formula & space group & case & functional & VBM depth below vacuum [eV] \\
\hline
BeV$_4$O$_{11}$ (100) surface & C2/m, #12 & - & ML-r²SCAN & 8.76 \\
arsenic trisulfide (As$_2$S$_3$) & C2/m, #12 & (010) face & ML-r²SCAN+D4 & 5.66 \\